| Compound | Symmetry | System | Functional | Remark | Result |
|---|---|---|---|---|---|
| Mg<sub>3</sub>MnBr<sub>8</sub> | R-3m | - | ML-r²SCAN+U+rVV10 | - | effective mass of electrons 1.7 m₀ |
| Sc<sub>5</sub>CoAg<sub>2</sub> | Pbam | - | ML-r2SCAN meta-GGA | - | predicted band-gap energy 0.0 eV |
| film of HfRu on CdTe (001) | - | - | ML-r²SCAN with HSE06 band edges | this method failed a lab check | Schottky barrier Φ<sub>n</sub> 0.5 eV |
| MnZrGeO6 | P42nm | - | ML-r²SCAN+U | - | effective mass of electrons 1.2 m₀ |
| In0.1875Ga0.8125Sb/GaAs0.4375Sb0.5625 on InP(001) | - | - | ML-HSE06 with spin–orbit coupling | this method failed a lab check | electron barrier from In<sub>0.1875</sub>Ga<sub>0.8125</sub>Sb into GaAs<sub>0.4375</sub>Sb<sub>0.5625</sub> -0.2 eV |
| Mg3AlN | Pm-3m | neutral Mg vacancy, Mg-rich | ML-r2SCAN meta-GGA | - | defect formation enthalpy ΔH<sub>f</sub> 1.1 eV |
| Rb<sub>2</sub>AgTaSe<sub>4</sub> | Fddd | (001) slab | ML-r²SCAN+rVV10 | - | surface formation energy 0.2 J m-2 |
| Ca<sub>3</sub>Ga<sub>4</sub>Ni<sub>2</sub>Ru<sub>2</sub> | I-43m | - | ML-r2SCAN meta-GGA | - | electron-phonon resistivity at 300 K 53 uOhm cm |
| Ti<sub>15</sub>GeO<sub>32</sub> | P-4m2 | (112) slab | ML-r2SCAN meta-GGA | - | surface formation energy 1.0 J m-2 |
| PdWNi<sub>6</sub> | P6<sub>3</sub>/mmc | - | ML-r2SCAN meta-GGA | - | incompressibility 240 GPa |
| KSiF<sub>5</sub> | Imm2 | - | ML-HSE06 hybrid DFT | - | predicted band-gap energy 9.6 eV |
| In0.1875Al0.8125As/Zn0.4375Cd0.5625S on InP(001) | - | - | ML-HSE06 with spin–orbit coupling | this method failed a lab check | electron barrier from In<sub>0.1875</sub>Al<sub>0.8125</sub>As into Zn<sub>0.4375</sub>Cd<sub>0.5625</sub>S -0.6 eV |
| BaSmSnO<sub>3</sub>Cl | P4/nmm | - | ML-r2SCAN meta-GGA | without LO-TO splitting | highest Γ-point phonon frequency 612 cm^-1 |
| magnesium oxide (MgO) | R-3m | V<sub>Mg</sub> | ML-PBE0 | further charges may be stable | (+/0) charge transition level above the VBM 0.8 eV |
| largely disordered Ni3Sr on amorphous HfO2 | - | - | ML-r2SCAN meta-GGA | a learned potential made the glass | work per unit area to separate the interface without relaxation 2.9 J m-2 |
| CuPd(110) on KCl(110) (rock salt structure) | - | - | ML-r²SCAN+rVV10 with HSE06 band edges | - | Schottky barrier Φ<sub>n</sub> 2.8 eV |
| YAgZn | C2/m | (100) slab | ML-r2SCAN meta-GGA | - | electron work function 3.1 eV |
| In<sub>0.25</sub>Ga<sub>0.75</sub>As<sub>0.5625</sub>P<sub>0.4375</sub>/In<sub>0.875</sub>Ga<sub>0.125</sub>P<sub>0.625</sub>As<sub>0.375</sub> heterojunction (substrate: In<sub>0.625</sub>Ga<sub>0.375</sub>P(001)) | - | - | ML-HSE06 with spin–orbit coupling | this method failed a lab check | electron barrier from In<sub>0.25</sub>Ga<sub>0.75</sub>As<sub>0.5625</sub>P<sub>0.4375</sub> into In<sub>0.875</sub>Ga<sub>0.125</sub>P<sub>0.625</sub>As<sub>0.375</sub> -0.3 eV |
| two-layer HfTe<sub>2</sub> slab | - | - | ML-r²SCAN+rVV10 | this method failed a lab check | work of separation 0.31 J m-2 |
| a-SiO<sub>2</sub>/a-HfO<sub>2</sub> heterostructure with a ternary oxide interlayer of 75 cation% Po and 25 cation% Nb | - | - | ML-r2SCAN meta-GGA | a learned potential made the glass; this method failed a lab check; the HfO2 is largely crystalline | V<sub>th</sub> shift -0.86 V |
| AgNbO3/SrZrO3 on BaTiO3(001) | - | - | an ML model of a dielectric-dependent hybrid with spin–orbit coupling | this method failed a lab check | electron barrier from AgNbO<sub>3</sub> into SrZrO<sub>3</sub> 2.4 eV |
| CsMn<sub>4</sub>O<sub>8</sub> | C2/m | - | ML-HSE06 hybrid DFT | - | predicted band-gap energy 1.7 eV |
| β-AlIn<sub>0.25</sub>Ga<sub>0.75</sub>O<sub>3</sub>/β-Al<sub>0.5</sub>In<sub>0.25</sub>Ga<sub>1.25</sub>O<sub>3</sub> heterojunction (substrate: β-Ga<sub>2</sub>O<sub>3</sub>(010)) | - | - | an ML model of a dielectric-dependent hybrid with spin–orbit coupling | this method failed a lab check | electron barrier from β-AlIn<sub>0.25</sub>Ga<sub>0.75</sub>O<sub>3</sub> into β-Al<sub>0.5</sub>In<sub>0.25</sub>Ga<sub>1.25</sub>O<sub>3</sub> -0.4 eV |
| ordered Ba<sub>0.5</sub>Sr<sub>0.5</sub>Mn<sub>2</sub> | P6/mmm | - | ML-r2SCAN meta-GGA | - | Drude plasma frequency 2.3 eV |
| monoclinic Bi<sub>2</sub>O<sub>3</sub> (10-1) with a H-phase Ti<sub>2</sub>AlN (0001) overlayer | - | - | ML-r²SCAN+rVV10 with HSE06 band edges | this method failed a lab check | Schottky barrier Φ<sub>n</sub> 1.2 eV |
| AgCuVO<sub>4</sub> | I-4 | at a temperature of 300 K | ML-r2SCAN meta-GGA | - | phonon thermal conductivity of the isotopically pure crystal 1.8 W/m·K |
| monolayer GaTe contacted by Os (0001) | - | - | ML-r²SCAN+rVV10 with HSE06 band edges | this method failed a lab check | Schottky barrier Φ<sub>n</sub> 0.7 eV |
| melt-quenched amorphous S-Ga-Se-Te (24 at.% Ga, 22 at.% Se and 21 at.% Te, balance S) | - | - | ML-r2SCAN meta-GGA | a learned potential made the glass | static relative permittivity ε<sub>r</sub> 16 |
| In11GaBi2 | I-4m2 | (100) surface | ML-r2SCAN meta-GGA | - | electron work function 4.0 eV |
| NiGaCr<sub>4</sub>S<sub>8</sub> | F-43m | - | ML-r²SCAN and PBEsol+U | - | static k value 14 |
| ZnAl<sub>2</sub>SiP<sub>4</sub> | Pmn2<sub>1</sub> | - | ML-r²SCAN+rVV10 | - | lattice contribution to the thermal conductivity at 300 K (directional average, single isotope per element, r2SCAN + BTE) 33 W/m·K |
| monolayer MoS<sub>2</sub> contacted by Pt<sub>3</sub>Sn (111) | - | - | ML-r²SCAN+rVV10 | - | energy per unit area to separate the interface into unrelaxed slabs 0.9 J m-2 |